The following values are all machine-learning estimates of the named functional's results, rather than calculations or measurements. Some random noise has been added.

Property: interstitial binding energy (relative to the existing neutral cluster and a distant neutral interstitial, positive if bound); system: a complex of one vacancy and two In on adjoining lattice sites in Si (elemental silicon) after capturing the Co_i defect; ML-predicted HSE value: 2.34 eV.
As for Ru replacing Al paired with an Al vacancy in θ-aluminum oxide (C2/m), the binding energy E_b for neutral defects (isolated defects minus complex) with ML-predicted HSE comes out at 2.96 eV.
Question: For Si (silicon) containing Al at an interstitial site attached to a monovacancy with four Te substituted in its first shell, what is the interstitial detachment energy (cost of moving the added interstitial far from the cluster, all species neutral) in ML-predicted HSE? Answer: -0.30 eV.
In the case of a vacancy with two As and two P on neighbouring lattice sites in diamond-cubic Ge (Fd-3m), the total neutral-cluster binding energy from ML-predicted HSE is about 6.0 eV.
Checked the ML-predicted HSE binding energy (positive = bound) for neutral defects for a pair made of a zinc dopant on a tin site and the vanadium interstitial in α-SnO and got 0.9 eV.
Question: For the Re-Si pair (ReZn–SiZn) in wurtzite zinc monoxide (No. 186), what is the binding energy (positive if they attract) (between neutral defects) in ML-predicted HSE? Answer: about 0.0 eV.
The ML-predicted r²SCAN data give the segregation energy per dopant atom for the Ag interstitial at the Ge(100) face beneath a layer of amorphous AlLaO3 (remark: an idealized interface; a learned potential made the glass) as -1.34 eV.
The short answer is that the ML-predicted HSE binding energy (positive if they attract) (between neutral defects) for a defect pair of Na in an interstitial position and Al in an interstitial position (Na_{i}–Al_{i}) in diamond cubic silicon is 1.08 eV.
System: a layer of Ni(001) on a substrate of TaN(001) (rock salt type) with S at 12.5 atoms per nm² sandwiched between them (remark: this method has passed no lab check, and failed one on pairs that react); functional: ML-predicted r²SCAN+rVV10; relaxed separation work: 1.7 J m-2.
Modelling an interstitial O atom at the interface that Si(100) forms with amorphous HfSiO4 (remark: an idealized interface; a learned potential made the glass) with ML-predicted r²SCAN, one finds that the segregation energy (final minus initial energy as the dopant leaves the semiconductor interior for the best interface site) is -1.1 eV.
For the Ta_Ga–W_i center in wurtzite GaN (P63mc), ML-predicted HSE gives the complex binding energy (> 0 is attractive) for neutral pair from neutral constituents as 0.6 eV.
Using ML-predicted r²SCAN, we find that the relaxed work of separation (impurity left on the energetically preferred surface) for an overlayer of Mo(110) on BaO-terminated cubic perovskite-structured BaTiO3(001) with 9.5 atoms of B per square nanometre at the buried interface (remark: not checked against measurements) is 1.1 J m-2.
This section concerns a vacancy of S next to Br on S's site in zinc-blende ZnS (F-43m), whose E_bind for neutral pair from neutral constituents (energy released on pairing) in ML-predicted HSE is 1.6 eV.
For the complex formed by a phosphorus atom occupying a molybdenum lattice site and an interstitial vanadium atom in 2H-MoS₂, the binding energy (positive if they attract) (between neutral defects) expected from ML-predicted HSE is about 3.5 eV.
Based on ML-predicted HSE, the neutral-pair binding energy for an added Cl atom on top of the layer with one Ag atom adsorbed on the sheet as its nearest neighbour in MoTe2 monolayer is estimated at 2.7 eV.
We report the ML-predicted HSE binding energy for neutral pair from neutral constituents (> 0 is attractive) for Mo_Al-Bi_As in B3 aluminium arsenide as 0.53 eV.
Note that the ML-predicted r²SCAN minimum segregation energy (interface minus semiconductor interior, at the most favourable site) for interstitial Pd at the VB (relaxed from COD 2107291)/Ge(100) interface (remark: an idealized interface) is -2.2 eV.
